These calculated values have been blurred a little, so none is exact

Compound; Space group; Case; Method; Remark; Result
zircon-type HfSiO₄; I4₁/amd; Pt hopping between interstitial positions, q=0; approximate HSE06; -; migration barrier along [0 0 1] 0.33 eV
α-quartz SiO2; P3221; C on O's site next to Zr on Si's site; approximate HSE06; C_O–Zr_Si(-2) has rearranged away from the named sites; pairing energy (positive means attraction) for (C_O–Zr_Si)⁻² formed from C_O⁻² + Zr_Si⁰ 1.88 eV
TiN; Fm-3m; Nb migration by the vacancy mechanism, rock-salt, on Ti's site, paired with a vacancy of Ti; approximate r2SCAN; -; barrier to long-range migration in three dimensions 4.12 eV
4H-SiC; P6₃mc; complex formed by a P atom occupying a Si lattice site and a native C interstitial; approximate HSE06; -; (+3/+2) level relative to the valence band maximum 0.47 eV
zircon (ZrSiO₄); -; complex formed by an Al atom occupying a Si lattice site and a N atom occupying an O lattice site; approximate HSE06; Al_Si–N_O(+4) has rearranged away from the named sites; (+4/+3) level relative to the valence band maximum 1.07 eV
Si; -; complex formed by substitutional Al and substitutional Sn; approximate HSE06; Al_Si–Sn_Si(0) may not be converged; pairing energy (positive means attraction) for (Al_Si–Sn_Si)⁰ formed from Al_Si⁻¹ + Sn_Si⁰ + h⁺ -0.05 eV
zinc-blende InP; F-43m; P on In's site next to Zn on In's site; approximate HSE06; -; pairing energy (positive means attraction) for (P_In–Zn_In)⁰ formed from P_In⁺¹ + Zn_In⁻¹ 0.72 eV
monoclinic ZrO2; P21/c; Hf on Zr's site next to Ti on Zr's site; approximate HSE06; -; (0/-1) level's depth below the conduction band minimum 1.5 eV
molybdenite (MoS₂); P6₃/mmc; complex formed by a F atom occupying a S lattice site and a W atom occupying a Mo lattice site; approximate HSE06; -; pairing energy (positive means attraction) for Fermi level at the conduction band minimum -0.04 eV
AlN; -; complex formed by a Ca atom occupying an Al lattice site and an Y atom occupying an Al lattice site; approximate HSE06; -; pairing energy (positive means attraction) for Fermi level at the valence band maximum 0.08 eV
GaN; -; complex formed by an O atom occupying a N lattice site and a vacancy on the N sublattice; approximate HSE06; -; pairing energy (positive means attraction) for (O_N–V_N)⁺¹ formed from O_N⁺¹ + V_N⁰ 0.04 eV
bixbyite In2O3; Ia-3; Ge on In's site next to N on O's site; approximate HSE06; "the host may rearrange around Ge_In–N_O(+5); Ge_In–N_O(+5) may not be converged"; (+5/+3) level relative to the valence band maximum 0.53 eV
ZnTe; F-43m; Sb migration by the interstitial mechanism, zinc-blende, charge -1; approximate HSE06; The final single points moved r2SCAN's barrier by +0.14 eV, so it depends on the k-points, or on which electronic state a run finds; barrier to long-range migration in three dimensions 0.05 eV
alpha-quartz GeO2; P3121; P on Ge's site next to Si on Ge's site; approximate HSE06; "P_Ge–Si_Ge(-1) has rearranged away from the named sites; the host may rearrange around P_Ge–Si_Ge(-1); the host may rearrange around P_Ge(-1)"; pairing energy (positive means attraction) for (P_Ge–Si_Ge)⁻¹ formed from P_Ge⁻¹ + Si_Ge⁰ 0.05 eV
zinc blende SiGe; F-43m; complex formed by a B atom occupying a Ge lattice site and interstitial O, modeled as an ordered alloy; approximate HSE06; -; pairing energy (positive means attraction) for neutral defects 0.48 eV
rutile TiO₂; P4₂/mnm; oxygen divacancy; approximate HSE06; "sensitive to the host's soft mode; v_O–v_O(+4) may not be converged"; (+4/0) level relative to the valence band maximum 3.1 eV
2H-WSe₂; -; tungsten divacancy; approximate HSE06; -; pairing energy (positive means attraction) for neutral defects 1.99 eV
alpha-Al₂O₃; R-3c; complex formed by a C atom occupying an O lattice site and interstitial Cu; approximate HSE06; "the host may rearrange around C_O–Cu_i(+3); a level of C_O–Cu_i may be missing"; (+3/+1) level relative to the valence band maximum 2.1 eV
cubic Y₂O₃; -; complex formed by interstitial H and a native O interstitial; approximate HSE06; -; pairing energy (positive means attraction) for (Hᵢ–Oᵢ)⁺¹ formed from Hᵢ⁺¹ + Oᵢ⁰ -0.39 eV
ZnO; -; complex formed by an Ag atom occupying a Zn lattice site and a vacancy on the O sublattice; approximate HSE06; -; pairing energy (positive means attraction) for (Ag_Zn–V_O)⁻¹ formed from Ag_Zn⁻¹ + V_O⁰ 2.03 eV
HfZrO₄; Pc; complex formed by a La atom occupying a Zr lattice site and a Sr atom occupying a Hf lattice site, modeled as an ordered alloy; approximate HSE06; "the host may rearrange around La_Zr–Sr_Hf(+2); the host may rearrange around Sr_Hf(+2)"; pairing energy (positive means attraction) for (La_Zr–Sr_Hf)⁺² formed from La_Zr⁰ + Sr_Hf⁺² 0.02 eV
WS2; P63/mmc; Si migration by the interstitial mechanism, bulk 2H, charge +2; approximate HSE06; r2SCAN's barrier changed by -0.11 eV from the smaller supercell to the larger, so it may not be converged in the cell's size; migration energy for two-dimensional diffusion in the (0 0 1) plane 1.5 eV
HfO2; Pca21; N on O's site next to Ti on Hf's site; approximate HSE06; -; (+3/+1) level relative to the valence band maximum 2.45 eV
rhombohedral LaAlO₃; R-3c; complex formed by a Si atom occupying an Al lattice site and a Sr atom occupying a La lattice site; approximate HSE06; -; pairing energy (positive means attraction) for Fermi level in the middle of the gap 0.58 eV